Machine-learning estimates, not calculations

| formula | method | remark | work of separation per unit area [J m⁻²] |
|---|---|---|---|
| hexagonal MnBi (10-10) on tetragonal BaHfN₂ (001) | ML-r²SCAN+rVV10 | this method failed a lab check: work of separation | 0.64 |